1. Ti6Ni8Ir3Pd7 in I4/mmm: ML-r2SCAN meta-GGA plasma frequency 2.90 eV
2. IrBeLa2 in No. 38: ML-r2SCAN meta-GGA shear modulus 14.8 GPa